Properties predicted by machine learning for materials that may not exist.

Crystal	Symmetry	System	Functional	Remark	Result
C6CoGa3Ge7Ti12	P-3m1	-	ML-r2SCAN meta-GGA	-	predicted VBM–CBM gap 0.00 eV
Na3NpRh2S6	C2/m	Na vacancy, in the growth limit that most favours this defect	ML-r²SCAN with HSE06 band edges	further charges may be stable	energy of defect formation with the Fermi level at the gap centre 0.41 eV
IrO4Sr2	P-62m	(10-10) slab	ML-r2SCAN meta-GGA	-	work function φ 3.49 eV
B4CFeNi2Sc3	P4/mmm	-	ML-r2SCAN meta-GGA	-	predicted VBM–CBM gap 0.00 eV